Task: estimate the ML-r2SCAN meta-GGA result for tetragonal NaLiInBi (space group P4/nmm, tetragonal).
Answer: shear modulus G 14.9 GPa

Task: estimate the ML model of an optimally tuned hybrid with spin-orbit coupling result for monoclinic Mg<sub>2</sub>Al<sub>3</sub>Sb<sub>3</sub>Te<sub>2</sub> (space group C2, monoclinic).
Answer: predicted band-gap energy 2.43 eV

Task: estimate the ML-r2SCAN meta-GGA result for orthorhombic Ga<sub>12</sub>Sn<sub>7</sub>Sb<sub>12</sub>Rh (space group Cmcm, orthorhombic).
Answer: shear modulus G 27.6 GPa

Q: What does ML-r2SCAN meta-GGA give for a monoclinic MgNa<sub>2</sub>Cl<sub>4</sub>(100) slab (space group P2<sub>1</sub>/c, monoclinic)?
A: The ionization potential is 7.44 eV.

Q: What does an ML model of a dielectric-dependent hybrid + SOC give for a KTaO<sub>3</sub>/Sr<sub>0.5</sub>Pb<sub>0.5</sub>HfO<sub>3</sub> heterostructure on a (001) Ba<sub>0.5</sub>Pb<sub>0.5</sub>ZrO<sub>3</sub> substrate (remark: this method failed a lab check)?
A: The ΔE<sub>v</sub> (KTaO<sub>3</sub> relative to Sr<sub>0.5</sub>Pb<sub>0.5</sub>HfO<sub>3</sub>) is -0.52 eV.

Q: What does ML-r2SCAN with HSE06 band edges give for Ga-site Cr (Cr<sub>Ga</sub>) in triclinic Ga<sub>27</sub>As<sub>26</sub>N (space group P1, triclinic) (in the growth limit that most favours this defect) (remark: further charges may be stable)?
A: The defect formation energy with E<sub>F</sub> halfway between the VBM and CBM is 1.38 eV.

Task: estimate the ML-r2SCAN meta-GGA result for a dilute Y solute in Cr (space group Im-3m).
Answer: E<sub>sol</sub> relative to the pure solute element 3.23 eV

Q: What does ML-r2SCAN+rVV10 with HSE06 band edges give for the PdTe<sub>2</sub>–single-layer Sb<sub>2</sub>Te<sub>3</sub> interface (remark: this method failed a lab check)?
A: The n-type SBH is 0.10 eV.

Q: What does ML-r2SCAN+rVV10 give for Os(0001) in contact with B-terminated MgB<sub>2</sub>(0001) (aluminium diboride type) (remark: this method failed a lab check)?
A: The work of separation is 5.58 J/m².

Task: estimate the ML-r2SCAN meta-GGA result for Y6Ga9PdRh2 (space group Cmmm).
Answer: predicted band-gap energy 0.00 eV

Task: estimate the ML-BEEF-vdW, on RPBE's structures result for a monoclinic AgAuSe(11-1) slab (space group C2/m, monoclinic).
Answer: H adsorption energy (BEEF-vdW) 0.82 eV

Task: estimate the ML-r2SCAN+rVV10 result for cubic Mo<sub>3</sub>Si(110) on hexagonal CaIn<sub>2</sub>P<sub>2</sub>(0001) (remark: this method failed a lab check).
Answer: work of separation 3.07 J/m²

Q: What does ML-r2SCAN+U give for monoclinic Li<sub>2</sub>CuFeO<sub>4</sub> (space group P2/m, monoclinic) (300 K)?
A: The lattice thermal conductivity κ<sub>l</sub> in the absence of isotopic disorder is 9.7 W/(m K).

Q: What does ML-r2SCAN meta-GGA give for hexagonal Na<sub>3</sub>As (space group P6/mmm, hexagonal)?
A: The total (electronic + ionic) dielectric constant is 14.4.

Task: estimate the ML-r2SCAN meta-GGA result for orthorhombic Zr<sub>3</sub>PdC (space group Cmcm, orthorhombic).
Answer: B<sub>0</sub> 150 GPa

Task: estimate the ML-r2SCAN meta-GGA result for the (001) surface of YFeRu (space group Imma).
Answer: S adsorption energy (r2SCAN) -3.59 eV

Q: What does ML-r2SCAN+rVV10 give for triclinic NaZn<sub>7</sub>AsSe<sub>2</sub>O<sub>8</sub> (space group P-1, triclinic)?
A: The B<sub>0</sub> is 75 GPa.

Q: What does ML-HSE06 hybrid DFT give for orthorhombic MgAl<sub>9</sub>In<sub>6</sub>CN<sub>17</sub> (space group Pnma, orthorhombic)?
A: The predicted band-gap energy is 2.81 eV.

Q: What does ML-HSE06 + SOC give for an InGaP (75% In)/MgSSe (56.25% Se) heterostructure on a (001) Al<sub>0.25</sub>Ga<sub>0.75</sub>As substrate (remark: this method failed a lab check)?
A: The ΔE<sub>v</sub> (In<sub>0.75</sub>Ga<sub>0.25</sub>P relative to MgS<sub>0.4375</sub>Se<sub>0.5625</sub>) is 1.56 eV.

Task: estimate the ML model of an optimally tuned hybrid with spin-orbit coupling result for triclinic TaAl<sub>2</sub>VO<sub>8</sub> (space group P-1, triclinic).
Answer: predicted band-gap energy 3.65 eV

Task: estimate the ML-r2SCAN+U result for triclinic YMnO<sub>2</sub>(BO<sub>3</sub>) (space group P1, triclinic).
Answer: effective hole mass 4.0 mₑ

Task: estimate the ML-r2SCAN+rVV10 result for a tetragonal La<sub>3</sub>TiO(111) slab (space group P4/mmm, tetragonal).
Answer: surface energy 1.13 J/m²

Q: What does ML-r2SCAN meta-GGA give for LaTa on top of a-HfO<sub>2</sub>, with 4.5 O/nm² at the interface (remark: a learned potential made the glass)?
A: The work of separation W<sub>sep</sub> without relaxation is 3.22 J/m².

Q: What does ML-r2SCAN meta-GGA give for rhombohedral LuGaTeO<sub>5</sub> (space group R3, rhombohedral)?
A: The predicted band-gap energy is 3.53 eV.

Task: estimate the ML-r2SCAN+rVV10 result for Ba4P2Se2S7O4 (space group Cm).
Answer: B<sub>0</sub> 31.7 GPa

Q: What does ML-r2SCAN+rVV10 give for the graphite–single-layer phosphorene interface?
A: The ideal work of separation (unrelaxed) is 0.34 J/m².

Q: What does ML-r2SCAN+rVV10 give for amorphous Zr53Ta28Al19 oxide (remark: a learned potential made the glass)?
A: The energy of formation is -3.39 eV atom⁻¹.

Q: What does ML-r2SCAN+rVV10 give for an orthorhombic La<sub>3</sub>PSe<sub>6</sub>(310) slab (space group Cmc2<sub>1</sub>, orthorhombic)?
A: The ionization potential is 4.92 eV.

Q: What does an ML model of a dielectric-dependent hybrid + SOC give for a PbSnO<sub>3</sub>/BaTiO<sub>3</sub> heterostructure on a (001) LaInO<sub>3</sub> substrate (remark: this method failed a lab check)?
A: The ΔE<sub>v</sub> (PbSnO<sub>3</sub> relative to BaTiO<sub>3</sub>) is 0.13 eV.

Task: estimate the ML-r2SCAN+rVV10 result for the (110) surface of BaYPdTe3 (space group Cmcm).
Answer: work function Φ 4.41 eV

Task: estimate the ML-r2SCAN with HSE06's shift result for amorphous Y42Mo41Al17 oxide (remark: a learned potential made the glass; this method failed a lab check).
Answer: predicted E<sub>Tauc</sub> 4.17 eV

Task: estimate the ML-HSE06 hybrid DFT result for MoCrCoZn (space group F-43m).
Answer: predicted band-gap energy 0.00 eV